Surrogate-model predictions

Within estimated r2SCAN+rVV10, Pt(111) on Si-ended RuSi(111) (caesium chloride structure) (remark: this method has passed no lab check, and failed one on pairs that react) is found to have an interface separation energy of 4.3 J m⁻².
Within estimated r2SCAN+rVV10, the PdHg(110) (P4/mmm)/W(111) (Im-3m) interface is found to have a work of separation per unit area of 3.2 J m⁻².
the Ni3B(010) (Pnma)/LiI(100) (Fm-3m) interface was studied in estimated r2SCAN+rVV10 (remark: this method failed a lab check: work of separation), where its work of separation per unit area equals 1.3 J m⁻².
the LuRh2(111) (Fd-3m)/HfN(100) (Fm-3m) interface was studied in estimated r2SCAN+rVV10, where its work of separation per unit area equals 3.5 J m⁻².
Within estimated r2SCAN+rVV10, the Sn(110) (I41/amd)/K3Bi(0001) (P63/mmc) interface (remark: this method failed a lab check: work of separation) is found to have a work of separation per unit area of 0.8 J m⁻².
Within estimated r2SCAN+rVV10, Be(0001) on W2B(101) (CuAl2 structure) (remark: this method has passed no lab check, and failed one on pairs that react) is found to have an interface separation energy of 4.6 J m⁻².
Within estimated r2SCAN+rVV10, the ThGe(100) (Fm-3m)/AlTi4N3(0001) (P63/mmc) interface is found to have a work of separation per unit area of 3.1 J m⁻².
the ZrS2(0001) (P-3m1)/Ba3P2O8(0001) (R-3m) interface was studied in estimated r2SCAN+rVV10, where its work of separation per unit area equals 0.3 J m⁻².
Within estimated r2SCAN+rVV10, the In(001) (I4/mmm)/Ca2Sn(001) (Pnma) interface (remark: this method failed a lab check: work of separation) is found to have a work of separation per unit area of 1.2 J m⁻².
I4/mcm Ta2Si(211) on P4/mmm PdHg(111) was studied in estimated r2SCAN+rVV10, where its work of separation per unit area equals 3.5 J m⁻².
Within estimated r2SCAN+rVV10, the BaAg5(10-10) (P6/mmm)/V2C(111) (Pbcn) interface is found to have a work of separation per unit area of 2.4 J m⁻².
Within estimated r2SCAN+rVV10, Pnma CaZrO3(100) on P63/mmc WS2(0001) is found to have a work of separation per unit area of 0.4 J m⁻².
the Rh(110) (Fm-3m)/TaP(001) (I41md) interface was studied in estimated r2SCAN+rVV10, where its work of separation per unit area equals 5.4 J m⁻².
Within estimated r2SCAN+rVV10, the TiGe2(111) (Fddd)/Al(100) (Fm-3m) interface is found to have a work of separation per unit area of 1.7 J m⁻².
the Pd(110) (Fm-3m)/Au(110) (Fm-3m) interface was studied in estimated r2SCAN+rVV10, where its work of separation per unit area equals 3 J m⁻².
the Co2Si(001) (Pnma)/Fe2O3(10-11) (R-3c) interface was studied in estimated r2SCAN+rVV10 (remark: this method failed a lab check: work of separation), where its work of separation per unit area equals 2.3 J m⁻².
Within estimated r2SCAN+rVV10, R-3m PtCoO2(11-20) on Pm-3m SrHg(110) is found to have a work of separation per unit area of 2.3 J m⁻².
Within estimated r2SCAN+rVV10, the MoSi2(110) (I4/mmm)/TlBr(110) (Pm-3m) interface (remark: this method failed a lab check: work of separation) is found to have a work of separation per unit area of 0.9 J m⁻².
Within estimated r2SCAN+rVV10, the Al(111) (Fm-3m)/LaN(100) (Fm-3m) interface (remark: this method failed a lab check: work of separation) is found to have a work of separation per unit area of 1.4 J m⁻².
the ThRh3(100) (Pm-3m)/HfRu(111) (Pm-3m) interface was studied in estimated r2SCAN+rVV10, where its work of separation per unit area equals 5.2 J m⁻².
Within estimated r2SCAN+rVV10, the ZnSnF6(01-12) (R-3)/C(110) (Fd-3m) interface is found to have a work of separation per unit area of 0.5 J m⁻².
Within estimated r2SCAN+rVV10, the PtIn2(111) (Fm-3m)/ZrC(100) (Fm-3m) interface is found to have a work of separation per unit area of 1.5 J m⁻².
Within estimated r2SCAN+rVV10, the HfB12(111) (Fm-3m)/HfGe2(010) (Cmcm) interface is found to have a work of separation per unit area of 4.1 J m⁻².
Within estimated r2SCAN+rVV10, the Y2BiO2(103) (I4/mmm)/Er(0001) (P63/mmc) interface is found to have a work of separation per unit area of 2 J m⁻².
the AuSn(10-11) (P63/mmc)/TaTe4(100) (P4/mcc) interface was studied in estimated r2SCAN+rVV10, where its work of separation per unit area equals 0.7 J m⁻².
P-6m2 NbN(10-12) on I41/amd ScPO4(110) was studied in estimated r2SCAN+rVV10 (remark: this method failed a lab check: work of separation), where its work of separation per unit area equals 1.5 J m⁻².
Within estimated r2SCAN+rVV10, the Cr(100) (Im-3m)/ZrGe2(021) (Cmcm) interface is found to have a work of separation per unit area of 2.6 J m⁻².
the NiSb(10-10) (P63/mmc)/Cs2PbCl6(100) (Fm-3m) interface was studied in estimated r2SCAN+rVV10 (remark: this method failed a lab check: work of separation), where its work of separation per unit area equals 0.2 J m⁻².
the CoGe2(110) (Cmce)/SrAg5(10-10) (P6/mmm) interface was studied in estimated r2SCAN+rVV10, where its work of separation per unit area equals 2 J m⁻².
the VB(010) (Cmcm)/Au(110) (Fm-3m) interface was studied in estimated r2SCAN+rVV10, where its work of separation per unit area equals 3.8 J m⁻².
the HfGe2(010) (Cmcm)/TaNi2(001) (I4/mmm) interface was studied in estimated r2SCAN+rVV10, where its work of separation per unit area equals 3.7 J m⁻².
P4/mcc NbTe4(100) on P-62m Pt2Ge(10-11) was studied in estimated r2SCAN+rVV10, where its work of separation per unit area equals 1.4 J m⁻².